# Learned estimates of DFT results for real and hypothetical materials (not simulated directly)

[ML-r²SCAN+rVV10 with HSE06 band edges] rhombohedral LaAlO3(0001)/KO(111) heterointerface: barrier height for holes going from LaAlO3 to KO = -2.16 eV